ML estimates (not first-principles results).

With ML-r²SCAN, we obtain for cubic Ti3CoCu2Al3 [F-43m, no. 216] a plasma frequency of 1.62 eV.